Surrogate-model predictions

| compound | theory | remark | W$_{sep}$ [J/m^2] |
|---|---|---|---|
| Ca(111) in contact with YPO$_4$(100) | estimated r2SCAN+rVV10 | this method failed a lab check: a work of adhesion's change between two substrates | 1.06 |
| Cr(110) in contact with Al-terminated Ta$_2$AlC(0001) | estimated r2SCAN+rVV10 | this method has passed no lab check, and failed one on pairs that react | 3.74 |
| TiSi$_2$(021) (Cmcm)/KErS$_2$(10$\bar{1}$4) junction | estimated r2SCAN+rVV10 | this method failed a lab check: work of separation | 0.64 |
| ZnF$_2$(100)/NaF(100) junction | estimated r2SCAN+rVV10 | - | 0.57 |
| P4/mbm Hf3Si2(100) on Pbca HfO2(001) | estimated r2SCAN+rVV10 | this method failed a lab check: work of separation | 2.48 |
| ZrC(100)/ZnTe(100) junction | estimated r2SCAN+rVV10 | this method failed a lab check: work of separation | 0.86 |
| ScGe(001)/TbAs(100) junction | estimated r2SCAN+rVV10 | - | 1.23 |
| Ti$_3$SiC$_2$(0001)/IrO$_2$(110) junction | estimated r2SCAN+rVV10 | - | 5.73 |